- AuAg3YCeBr11 (P-1, no. 2): ML-r²SCAN with spin–orbit coupling valence-band spin-splitting coefficient α 0.000 eV Å